Machine-learning estimates, not calculations

diamond cubic Si (Fd-3m), interstitial vanadium (V, which isn't a vacancy) next to interstitial vanadium (V, which isn't a vacancy) / ML-hybrid DFT (HSE06) / E_bind for Fermi energy at mid-gap (positive if bound) 0.85 eV
garnet Y3Al5O12, S interstitial migration, 2- charge state / estimated DFT (r2SCAN) / migration barrier 1.15 eV
hexagonal GaN, complex formed by an As atom occupying a Ga lattice site and vanadium at an interstitial site / estimated hybrid DFT (HSE06) (remark: shallow levels aren't counted) / transition level ε(0/+) measured from the VBM 2.81 eV
anatase TiO2 (I41/amd), Na on Ti's site next to interstitial Cu / estimated hybrid DFT (HSE06) / E_bind for Fermi level at the host's own trapped hole's level (positive if bound) -0.13 eV
SiC (P63mc), Cr migration by the interstitial mechanism, 4H, charge +2 / ML-DFT (r2SCAN) / migration barrier 3.17 eV
B4 ZnO, (Cl(O) + Te(O)) complex / ML-hybrid DFT (HSE06) / E_bind for neutral defects (positive if bound) 0.01 eV
Hf1 O4 Zr1 (Pc, no. 7), (Ca(Zr) + Mg(Hf)) complex, ordered alloy / ML-estimated hybrid DFT (HSE06) / E_bind for Fermi energy at mid-gap (positive if bound) -0.53 eV
wurtzite AlN (P63mc), Fe on Al's site next to Hf on Al's site / surrogate hybrid DFT (HSE06) / E_bind for Fe(Al)^{-} + Hf(Al)^{0} -> (Fe(Al)–Hf(Al))^{-} (positive if bound) 0.7 eV
wurtzite BeO (P63mc), B on Be's site next to W on Be's site / ML-estimated hybrid DFT (HSE06) / E_bind for B(Be)^{-} + W(Be)^{0} -> (B(Be)–W(Be))^{-} (positive if bound) 1.92 eV
monoclinic HfO2 (P2_1/c, no. 14), (Li(i) + O(i)) complex / ML-hybrid DFT (HSE06) / E_bind for Li(i)^{+} + O(i)^{+} -> (Li(i)–O(i))^{2+} (positive if bound) -0.06 eV
zinc-blende GaSb (F-43m), Ga on Sb's site next to O on Sb's site / ML-hybrid DFT (HSE06) / E_bind for neutral defects (positive if bound) 0.77 eV
α-quartz GeO2 (P3_121, no. 152), (Ti(Ge) + Cu(i)) complex / surrogate hybrid DFT (HSE06) (remark: shallow levels aren't counted) / transition level ε(-/+) measured from the VBM 4.49 eV
β-Ga2O3, Cr interstitial migration, neutral charge state / estimated DFT (r2SCAN) / migration barrier 0.31 eV
cubic In2O3, (As(In) + N(O)) complex / ML-hybrid DFT (HSE06) / E_bind for neutral defects (positive if bound) 1.85 eV
theta-Al2O3, (Sb(Al) + H(i)) complex / ML-predicted hybrid DFT (HSE06) / E_bind for Sb(Al)^{+} + H(i)^{-} -> (Sb(Al)–H(i))^{0} (positive if bound) 1.78 eV
alpha-quartz SiO2, (Sn(Si) + v(Si)) complex / surrogate hybrid DFT (HSE06) / E_bind for Sn(Si)^{0} + v(Si)^{0} -> (Sn(Si)–v(Si))^{0} (positive if bound) 1.53 eV